A fitted model's guesses:

formula; space group; system; theory; antisite pair formation energy (nearby sites) [eV]
gallium arsenate; P3_121; As and Ga on each other's sites, charge: 0; ML-r²SCAN; 3.14
β-K2SO4-type thallium selenate; -; Se and Tl on each other's sites, charge: 0; ML-r²SCAN; 2.43
Ti4Co7Ge4; P-43m; Ti and Co on each other's sites, charge: 0; ML-r²SCAN; 1.29
Sr3ZnCoO6; C2/c; Sr and Zn on each other's sites, charge: 0; ML-r²SCAN+U; 2.43
UPu4O10; I4/m; Pu and U on each other's sites, charge: 0; ML-r²SCAN+U; 0.63
ThAg2Pd; Fm-3m; Pd and Th on each other's sites, charge: 0; ML-r²SCAN; 1.82
VAl3C3; R3m; V and C on each other's sites, charge: 0; ML-r²SCAN; 4.53
Ba5Sr5Ta8O30; P4_222; Ta and Sr on each other's sites, charge: 0; ML-r²SCAN; 3.55
Zr2Ni12Ir7; P-6; Ni and Zr on each other's sites, charge: 0; ML-r²SCAN; 1.07
HfIrPdZn; F-43m; Pd and Ir on each other's sites, charge: 0; ML-r²SCAN; -0.10
Sr2Rh2Ge; C2/c; Ge and Sr on each other's sites, charge: 0; ML-r²SCAN; 2.95
Zr2Pd; I4/mcm; Pd and Zr on each other's sites, charge: 0; ML-r²SCAN; 1.41
La6TcIO16; P-1; I and La on each other's sites, charge: 0; ML-r²SCAN+rVV10; 2.50
Hf6ZrAl3NiGe; P6_3/mcm; Al and Hf on each other's sites, charge: 0; ML-r²SCAN; 1.24
Pd2V2O7; C2/c; Pd and V on each other's sites, charge: 0; ML-r²SCAN; 2.87
Cd8As7Sb; F-43m; As and Cd on each other's sites, charge: 0; ML-r²SCAN+rVV10; 2.37
Cu31Si12; P321; Cu and Si on each other's sites, charge: 0; ML-r²SCAN; 0.39
BaIrSe3; Pnma; Ir and Ba on each other's sites, charge: 0; ML-r²SCAN; 3.79
ScIn3; Pm-3m; In and Sc on each other's sites, charge: 0; ML-r²SCAN; 1.72
WSiP3; R-3m; W and P on each other's sites, charge: 0; ML-r²SCAN; 5.66
GeSb2S4; R3m; Ge and Sb on each other's sites, charge: 0; ML-r²SCAN+rVV10; -0.13
Ta2Rh4Zn3; C2/m; Rh and Zn on each other's sites, charge: 0; ML-r²SCAN; 0.57
Ta2ReAl3; P6_3/mmc; Al and Re on each other's sites, charge: 0; ML-r²SCAN; 1.10
BaSb2; Cmce; Ba and Sb on each other's sites, charge: 0; ML-r²SCAN+rVV10; 2.11